Machine-learning estimates, not calculations

Crystal & Method & Remark & W$_{sep}$ [J/m2] \\
\hline
rhombohedral bismuth(0001) covered by hexagonal neodymium(0001) & ML-predicted r²SCAN+rVV10 & - & 1.6 \\
R-3c CaCO3(0001) on Cmc21 Al4CO4(110) & ML-predicted r²SCAN+rVV10 & - & 1.6 \\
hexagonal LaCu$_2$(10-10) covered by cubic tantalum carbide (100) & ML-predicted r²SCAN+rVV10 & - & 2.3 \\
cubic cadmium sulfide (110) covered by cubic YPt$_3$(100) & ML-predicted r²SCAN+rVV10 & this method failed a lab check: work of separation & 1.7 \\
P63/mmc Lu(0001) on F-43m BeS(110) & ML-predicted r²SCAN+rVV10 & this method failed a lab check: work of separation & 1.6 \\
monoclinic neodymium diselenide (100) covered by CsCl-type TmTl(100) & ML-predicted r²SCAN+rVV10 & this method failed a lab check: work of separation & 2 \\
monoclinic yttrium niobate (010) covered by fcc copper(111) & ML-predicted r²SCAN+rVV10 & this method failed a lab check: work of separation & 0.6 \\
I4/mcm CoSn2(101) on Pm-3m Ti3InN(100) & ML-predicted r²SCAN+rVV10 & - & 2.4 \\
cubic iron monosilicide (100) covered by tetragonal tungsten disilicide (001) & ML-predicted r²SCAN+rVV10 & this method failed a lab check: work of separation & 4.6 \\
δ-Ni$_2$Si(001) covered by hexagonal holmium(0001) & ML-predicted r²SCAN+rVV10 & - & 3.9 \\
tetragonal bismuth oxyiodide (001) covered by tetragonal Sr$_2$ZnN$_2$(001) & ML-predicted r²SCAN+rVV10 & - & 0.5 \\
Cmcm TaB(111) on P-43m Cu3VS4(110) & ML-predicted r²SCAN+rVV10 & this method failed a lab check: work of separation & 1.8 \\